Predictions of a model fitted to DFT:

compound  symmetry  system  method  remark  result
amorphous Zr63Si26Ti11 oxide  -  -  ML-r²SCAN  a learned potential made the glass  low-frequency dielectric constant 16.6
amorphous Fe oxynitride with 17% N  -  -  ML-r2SCAN+rVV10  a learned potential made the glass  Young's modulus 108 GPa
K (110) on top of thortveitite-structured Sc₂Si₂O₇ (110)  -  -  ML-r2SCAN+rVV10  this method failed a lab check  interfacial work of separation 0.43 J/m^2
Sb (0001) on top of lithium niobate-structured LiTaO₃ (11−20)  -  -  ML-r2SCAN+rVV10 with HSE06 band edges  -  Schottky barrier to the conduction band 1.56 eV
B1 K1 Na2 O3  Pmmn  -  ML-r²SCAN  -  K0 55 GPa
Ti1 Y5 Zn6  Cmmm  -  ML-r²SCAN  -  formation energy per atom -0.33 eV/atom
amorphous GeBN:H (32 at.% Ge, 8 at.% B, 11 at.% N and 49 at.% H, mass density 1.956 g cm⁻³)  -  -  ML-r²SCAN  a learned potential made the glass  low-frequency dielectric constant 11.5
Ca2 F1 Fe1 O3  P4/nmm  -  ML-r2SCAN+U+rVV10 and HSE06  -  ε∞ 3.65
Ti  P6₃/mmc  dilute Si impurity  ML-r²SCAN  -  solution energy referenced to the solute's elemental chemical potential -1.37 eV
4H-SiC covered by a-Hf₀.₉Sc₀.₁O₁.₉₅  -  -  ML-r2SCAN with hybrid band edges  a learned potential made the glass; this method failed a lab check  CBM of Hf₀.₉Sc₀.₁O₁.₉₅ relative to 4H-SiC 0.86 eV
Ba1 S4 Sb2  I-42d  -  ML-r2SCAN+rVV10  -  effective mass (holes) 2.05 mₑ
Mg4Ti3O10  I4/mmm  (105) surface  ML-r²SCAN  -  IP 6.47 eV
film of Fm-3m Th (100) on Pmc2₁ AlGaN₂ (010) [wurtzite (10-10)]  -  -  ML-r2SCAN+rVV10  this method failed a lab check  interfacial work of separation 2.87 J/m^2
amorphous tantalum-tellurium-selenium (44 at.% Ta, 26 at.% Te and 30 at.% Se)  -  -  ML-r2SCAN+rVV10  a learned potential made the glass  mass per unit volume 9.21 g/cm^3
Am1 O3 Zr1(121) surface  Pnma  -  ML-r2SCAN+U+rVV10  -  IP 2.94 eV
Li1 O2 Tl1  R-3m  Sn(Tl) defect  ML-r2SCAN with HSE06 band edges  further charges may be stable  ε(0/+) − Ev 1.97 eV
Ca8 O1 Te7  Pnma  -  ML-r2SCAN+rVV10  without LO-TO splitting  highest optical phonon frequency at Γ 392 1/cm
Ba1 Ga2 O4  R-3  -  ML-r²SCAN  -  directionally averaged lattice thermal conductivity κl at 300 K for a monoisotopic composition (Peierls–Boltzmann equation, r2SCAN) 1.41 W/(m K)
Rh6 W1 Zn5  Cmmm  -  ML-r²SCAN  -  formation energy per atom -0.44 eV/atom
amorphous Al51Mg23Ti19Ga7 oxide  -  -  ML-r²SCAN  a learned potential made the glass  low-frequency dielectric constant 11.6
Ca2ScAlO5  Pnma  -  ML-HSE  -  ε∞ 3.35
Te2H9C21I6Cl3O10  P-1  -  ML-r2SCAN+rVV10  -  formation energy per atom -0.25 eV/atom
amorphous Mn66Ta34 oxide  -  -  ML-r²SCAN  a learned potential made the glass  formation energy per atom -2.16 eV/atom
monolayer GeSe on Pd(100)  -  -  ML-r2SCAN+rVV10 with HSE06 band edges  this method failed a lab check  Schottky barrier to the conduction band 0.84 eV